Surrogate-model predictions

orthorhombic IrGe(011) deposited on orthorhombic Si2N2O(100) / ML-r2SCAN+rVV10 (remark: this method failed a lab check: work of separation) / work of separation: 1.92 J/m²
hexagonal Be(10-10) deposited on cubic FeSi(100) / ML-r2SCAN+rVV10 (remark: this method failed a lab check: work of separation) / work of separation: 3.58 J/m²
tetragonal Nb3B2(100) deposited on orthorhombic SrGd2O4(100) / ML-r2SCAN+rVV10 (remark: this method failed a lab check: work of separation) / work of separation: 2.01 J/m²
rhombohedral KSmS2(10-14) deposited on tetragonal Ba2ZnN2(001) / ML-r2SCAN+rVV10 / work of separation: 0.97 J/m²
P-3m1 TiTe2(0001) on Cmcm SrSn(111) / ML-r2SCAN+rVV10 / work of separation: 0.72 J/m²
orthorhombic IrGe(101) deposited on hexagonal CdS(10-10) / ML-r2SCAN+rVV10 (remark: this method failed a lab check: work of separation) / work of separation: 1.31 J/m²
tetragonal Pt3Ge(101) deposited on hexagonal Hf(10-11) / ML-r2SCAN+rVV10 / work of separation: 5.03 J/m²
Ni(001)/RhSi(001) interface / ML-r2SCAN+rVV10 (remark: this method has passed no lab check, and failed one on pairs that react) / work of separation: 3.79 J/m²
hexagonal AuSn(0001) deposited on cubic TmMg(110) / ML-r2SCAN+rVV10 / work of separation: 2.97 J/m²
tetragonal Co2B(101) deposited on hexagonal Zn(10-10) / ML-r2SCAN+rVV10 / work of separation: 3.11 J/m²
cubic HoTl(111) deposited on cubic Na2S(111) / ML-r2SCAN+rVV10 (remark: this method failed a lab check: work of separation) / work of separation: 0.7 J/m²
P-3m1 Co2AlSi2(0001) on Fm-3m Na2Te(111) / ML-r2SCAN+rVV10 (remark: this method failed a lab check: work of separation) / work of separation: 0.49 J/m²
tetragonal CuAu(001) deposited on cubic Co2MnSn(100) / ML-r2SCAN+rVV10 / work of separation: 4.25 J/m²
hexagonal Cr2AlC(0001) deposited on hexagonal CdS(0001)A / ML-r2SCAN+rVV10 (remark: this method failed a lab check: work of separation) / work of separation: 2.7 J/m²
tetragonal FeNi(001) deposited on hexagonal Tc(10-10) / ML-r2SCAN+rVV10 / work of separation: 4.87 J/m²
tetragonal InBi(001) deposited on cubic ScSe(100) / ML-r2SCAN+rVV10 / work of separation: 0.52 J/m²
Ni(001)/Sr-terminated SrSnO3(010) interface / ML-r2SCAN+rVV10 (remark: this method failed a lab check: a work of adhesion's change between two substrates) / work of separation: 1.27 J/m²
orthorhombic MgSiN2(010) deposited on monoclinic La2SiO5(100) / ML-r2SCAN+rVV10 / work of separation: 1.5 J/m²
P4/mmm CuAu(001) on Ccce AuSn4(010) / ML-r2SCAN+rVV10 / work of separation: 2.3 J/m²
Imm2 Cu2SnTe3(121) on R-3m AgScO2(0001) / ML-r2SCAN+rVV10 (remark: this method failed a lab check: work of separation) / work of separation: 1.48 J/m²
rhombohedral LaCuO3(11-20) deposited on cubic ScB12(110) / ML-r2SCAN+rVV10 / work of separation: 4.6 J/m²
orthorhombic Fe3Al2Si4(021) deposited on cubic Ir(110) / ML-r2SCAN+rVV10 / work of separation: 5.06 J/m²
cubic Cu(100) deposited on orthorhombic Ca2Sn(100) / ML-r2SCAN+rVV10 (remark: this method failed a lab check: work of separation) / work of separation: 1.7 J/m²
cubic PaAs(100) deposited on tetragonal V3B2(201) / ML-r2SCAN+rVV10 / work of separation: 2.92 J/m²
orthorhombic Fe3Al2Si4(001) deposited on tetragonal Sn(100) / ML-r2SCAN+rVV10 / work of separation: 2.24 J/m²
orthorhombic GdGaO3(110) deposited on hexagonal LiO(0001) / ML-r2SCAN+rVV10 / work of separation: 1.6 J/m²
orthorhombic ScSi(111) deposited on orthorhombic Sr2Sn(100) / ML-r2SCAN+rVV10 (remark: this method failed a lab check: work of separation) / work of separation: 1.03 J/m²
orthorhombic ThSe2(101) deposited on orthorhombic AlO2H(100) / ML-r2SCAN+rVV10 / work of separation: 0.45 J/m²
hexagonal TaSi2(10-11) deposited on hexagonal PtSn(10-11) / ML-r2SCAN+rVV10 / work of separation: 2.87 J/m²
I41/amd BaCu2O2(100) on P63/mmc K3P(10-10) / ML-r2SCAN+rVV10 / work of separation: 0.85 J/m²
W(110) (Im-3m) deposited on tetragonal V3S(110) / ML-r2SCAN+rVV10 / work of separation: 4.22 J/m²
cubic NbIr3(111) deposited on TiO2(101) (P4_2/mnm) / ML-r2SCAN+rVV10 (remark: this method failed a lab check: work of separation) / work of separation: 2.32 J/m²